Estimates, from a fitted model

# ML-estimated static dielectric constant; ML-estimated thermal conductivity [W m⁻¹ K⁻¹]; ML-estimated volume per atom [Å³/atom]; ML-estimated formation enthalpy [eV/atom]
Si2P2O (#36) is 9, 10.8, 18.3, -1.02
Gd5O10S2Cl3 is 12, 2.18, 15.8, -2.98
Be0.3Mg0.7O is 10, 19.0, 8.8, -3.11
Bi4Sm3K3O12 is 24, 1.31, 17.1, -2.23
CoEuO3 is 20, 5.9, 10.8, -2.42
ZrGdSbO6 is 17, 5.3, 13.1, -3.02
Ca2YPO6 is 13, 2.80, 12.5, -3.44
Pt3Bi2I6Cl6 is 9, 0.74, 32, -0.52